Estimates for ideal, clean interfaces

Calculations on C2/c GdNbO4(010) on P2/c GdTaO4(010) with estimated r2SCAN+rVV10 yield a W_sep of 1.93 J/m^2.
With estimated r2SCAN+rVV10, we obtain for InN(11-20) (P6_3mc) with an ErMg(100) (Pm-3m) overlayer (remark: this method failed a lab check: work of separation) a W_sep of 3.31 J/m^2.
Calculations on NbRh3(110) (Pm-3m) with a SrSn(111) (Cmcm) overlayer with estimated r2SCAN+rVV10 yield a W_sep of 2.97 J/m^2.
Calculations on Co2Si(001) (Pnma) with a MoO2(10-1) (P2_1/c) overlayer with estimated r2SCAN+rVV10 yield a W_sep of 1.88 J/m^2.
Calculations on I4/mmm TiAl3(001) on P-31m Ta2N(0001) with estimated r2SCAN+rVV10 yield a W_sep of 4.81 J/m^2.
Calculations on NbRh3(110) (Pm-3m) with a RhSi(100) (P2_13) overlayer with estimated r2SCAN+rVV10 yield a W_sep of 3.84 J/m^2.
Calculations on YSe(100) (Fm-3m) with a HfTe2(0001) (P-3m1) overlayer with estimated r2SCAN+rVV10 yield a W_sep of 0.74 J/m^2.
Calculations on Cu(100) (Fm-3m) with a Pt2Si(112) (I4/mmm) overlayer with estimated r2SCAN+rVV10 yield a W_sep of 3.13 J/m^2.
With estimated r2SCAN+rVV10, we obtain for I4/mcm Co2B(101) on I41/amd YSi2(101) a W_sep of 4.1 J/m^2.
Calculations on Ag(110) (Fm-3m) with a TiSe(10-10) (P6_3/mmc) overlayer with estimated r2SCAN+rVV10 yield a W_sep of 0.96 J/m^2.
Calculations on Fd-3m HfMo2(100) on I41/amd YSi2(001) with estimated r2SCAN+rVV10 yield a W_sep of 4.27 J/m^2.
With estimated r2SCAN+rVV10, we obtain for Fm-3m Al(100) on I4/mcm Ni2B(101) a W_sep of 3.98 J/m^2.
Calculations on ZrB12(100) (Fm-3m) with a ScB12(100) (Fm-3m) overlayer with estimated r2SCAN+rVV10 yield a W_sep of 5.82 J/m^2.
Calculations on TiSi2(010) (Cmcm) with a Li(110) (Im-3m) overlayer with estimated r2SCAN+rVV10 yield a W_sep of 2.4 J/m^2.
Calculations on Pt(111) (Fm-3m) with an Y2BiO2(001) (I4/mmm) overlayer with estimated r2SCAN+rVV10 yield a W_sep of 3.89 J/m^2.
With estimated r2SCAN+rVV10, we obtain for the Sr(001)–BaO(001) interface (remark: this method failed a lab check: a work of adhesion's change between two substrates) a W_sep of 0.57 J/m^2.